Estimated by a model fitted to DFT

Formula, Symmetry, Case, Theory, Remark, Result
zinc telluride, #216, (V_Zn–Cu_Zn) defect complex, ML-estimated HSE, shallow levels aren't counted, transition level above valence band (0/-1) 0.32 eV
diamond-cubic germanium, #227, "vacancy-mediated Ga diffusion on the Ge sublattice, charge state 0", ML-HSE, -, migration barrier 1.12 eV
θ-aluminium oxide, #12, "W_i migration, charge state +4", ML-r²SCAN, -, migration barrier 1.76 eV
cuprite (dicopper oxide), -, (Mo_Cu–Cl_O) defect complex, estimated HSE, shallow levels aren't counted, transition level above valence band (0/-1) 2 eV
diamond cubic elemental silicon, #227, vanadium interstitial next to Ag on a lattice site, ML-predicted HSE, -, binding energy (positive if they attract) (Fermi level at the conduction band's bottom) 1.89 eV
CuAu-I ordered InGaAs2, P-4m2, "interstitial C next to interstitial F, an ordered alloy", estimated HSE, -, binding energy (positive if they attract) (between neutral defects) 1.19 eV
4H-carborundum, -, (Co_i–F_Si) defect complex, estimated HSE, -, binding energy (positive if they attract) (F_Si(0) + Co_i(+1) → F_Si–Co_i(+1)) 2.1 eV
CdTe, F-43m, "He migration by the interstitial mechanism, zinc-blende, charge 0", ML-r²SCAN, -, migration barrier 0.62 eV
beta-Si3N4, P63/m, interstitial Mn next to interstitial O, estimated HSE, -, binding energy (positive if they attract) (Mn_i(+1) + O_i(-1) → Mn_i–O_i(0)) 2.78 eV
BeO, P63mc, "Ge migration by the interstitial mechanism, wurtzite, charge +4", estimated r²SCAN, -, migration barrier 2.77 eV
cubic scandium(III) oxide, -, (Sc_O–Re_Sc) defect complex, ML-HSE, -, binding energy (positive if they attract) (Fermi level at mid-gap) 0.4 eV
B4 zinc monoxide, -, (Si_Zn–Ge_Zn) defect complex, ML-predicted HSE, -, binding energy (positive if they attract) (Ge_Zn(0) + Si_Zn(+2) → Ge_Zn–Si_Zn(+2)) 0.06 eV
monoclinic hafnium dioxide, #14, "Ti_i migration, charge state +1", ML-r²SCAN, -, migration barrier 2.83 eV
rock-salt zirconium(III) nitride, #225, vacancy-mediated Nb diffusion on the Zr sublattice, surrogate r²SCAN, -, migration barrier 4.34 eV
wurtzite gallium mononitride, #186, (Zn_Ga–Mn_Ga) defect complex, estimated HSE, shallow levels aren't counted, transition level above valence band (-1/-2) 2.28 eV
hexagonal lanthanum(III) oxide, -, (Si_O–Ca_La) defect complex, surrogate HSE, -, binding energy (positive if they attract) (Ca_La(-1) + Si_O(-1) → Ca_La–Si_O(-2)) 0.21 eV
HfZrO4, Pc, "In on Hf's site next to Sr on Hf's site, an ordered alloy", surrogate HSE, shallow levels aren't counted, transition level above valence band (-1/-3) 1.53 eV
β-gallia, #12, "W_i migration, charge state +2", ML-estimated HSE, -, migration barrier 1.32 eV
sinoite (disilicon dinitride oxide), -, (S_N–Mo_Si) defect complex, surrogate HSE, shallow levels aren't counted, transition level above valence band (-2/-3) 6.48 eV
anatase (titanium(IV) oxide), -, (Zr_Ti–Ba_Ti) defect complex, ML-predicted HSE, shallow levels aren't counted, transition level below conduction band (+1/0) 2.72 eV
zinc-blende gallium monoarsenide, #216, "vacancy-mediated Cd diffusion on the Ga sublattice, charge state -4", surrogate r²SCAN, -, migration barrier 2.05 eV
GeO2, P42/mnm, "Mo migration by the interstitial mechanism, rutile, charge +6", ML-HSE, -, migration barrier 1.59 eV
alpha-quartz SiO2, P3221, Br on O's site next to interstitial H, ML-predicted HSE, shallow levels aren't counted, transition level above valence band (0/-2) 7.28 eV
fcc gold, #225, vacancy-mediated Cr diffusion on the Au sublattice, surrogate r²SCAN, -, migration barrier 0.76 eV